ML-r2SCAN meta-GGA gives the (010) surface of SrNdGaO4 in P21/c a mean in-plane tensile surface stress of 0.3 N/m.
ML-r2SCAN meta-GGA predicts that the (100) surface of InNi4As2 in P42/mnm has a mean in-plane tensile surface stress of 0.8 N/m.
ML-r2SCAN meta-GGA predicts that the (11-20) surface plane of hexagonal Sn (tin) in P6₃/mmc has a mean in-plane tensile surface stress of 0.4 N/m.
ML-r2SCAN meta-GGA gives a monoclinic BaPAuO₄(1 1 -1) slab in C2/c a mean in-plane tensile surface stress of 0.3 N/m.
ML-r2SCAN+U gives a rhombohedral CsKSn₂O₃(01-12) slab in R-3m a mean in-plane tensile surface stress of 0.1 N/m.
ML-r2SCAN meta-GGA gives a tetragonal Rb₂AuH₄(2 0 1) slab in P4₂/mnm a mean in-plane tensile surface stress of 0.1 N/m.
ML-r2SCAN meta-GGA gives an orthorhombic Nb₃V₂Rh(0 1 0) slab in Cmmm a mean in-plane tensile surface stress of 2.5 N/m.
ML-r2SCAN meta-GGA predicts that an orthorhombic NiAu₂S(0 0 1) slab in Cmcm has a mean in-plane tensile surface stress of 1.1 N/m.